README: all listed values are machine-learned estimates of what the stated method would give and should not be cited as calculations or measurements. Some random noise has been added.

For the interface segregation energy (referenced to the dopant inside the semiconductor, negative if the best interface site attracts it) for the Hf2Cu/Si(110) heterointerface hosting a single Li interstitial (remark: an idealized interface), the estimated r2SCAN value is -0.8 eV.
Based on estimated r2SCAN, the segregation energy (energy change on moving the dopant from inside the semiconductor to its most stable interface site) for V3Pt on Si(111) with Mn at an interstitial site at the interface (remark: an idealized interface) is estimated at about -1.5 eV.
Result for interstitial Al at the buried interface of Sc3Si5-covered SiGe(001) (remark: an idealized interface), estimated r2SCAN level, energy of segregation (dopant at the optimal interface site minus dopant in the semiconductor): about -2.41 eV.
The value we adopt for the estimated r2SCAN minimum segregation energy (interface minus semiconductor interior, at the most favourable site) of an extra Nb atom between lattice sites at the interface between NbGe2 and Si(111) (remark: an idealized interface) is -2.3 eV.
Applied to the NiB/Si(110) interface with Zn substituting for Si (remark: an idealized interface), estimated r2SCAN gives the solute segregation energy (energy with the dopant at its preferred interface site less that with it in the semiconductor) as -1.7 eV.
Going by estimated r2SCAN, the bulk-to-interface transfer energy (dopant energy at the best interface site minus that in the semiconductor) for the Tl (hcp)/Si(001) interface with interstitial Nb (remark: an idealized interface) should be -1.4 eV.
Estimated dopant segregation energy (best interface site relative to the semiconductor interior, negative if the interface is preferred) for interstitial Pt at the buried interface of RuO2-covered Si(110) (remark: an idealized interface) (estimated r2SCAN): about -0.9 eV.
Question: For a substitutional Se atom at the interface that Ge(110) forms with Er3Si5 (AlB2 type with ordered vacancies) (remark: an idealized interface), what is the interface segregation energy (lowest-energy interface site minus semiconductor bulk site) in estimated r2SCAN? Answer: about -3.87 eV.
According to estimated r2SCAN, the segregation energy per atom (most stable interface position minus a position inside the semiconductor) for Se substituting for Si at the interface of WSi2 (MoSi2 type) on SiGe(001) (remark: an idealized interface) equals -1.7 eV.
Method: estimated r2SCAN; property: segregation energy (minimum dopant energy over interface sites minus its energy within the semiconductor); structure: the ZrSi2/SiGe(110) interface with one Ta atom in an interstitial position (remark: an idealized interface); value: -2.3 eV.
This section concerns the N_Ge substitutional defect in the interfacial region of TaSi2/Ge(110) (remark: an idealized interface), whose segregation energy (energy change on moving the dopant from inside the semiconductor to its most stable interface site) in estimated r2SCAN is -2.57 eV.
The short answer is that the estimated r2SCAN minimum segregation energy (interface minus semiconductor interior, at the most favourable site) for a single Ta interstitial located at the Si(110)/NiB boundary (remark: an idealized interface) is -2.7 eV.
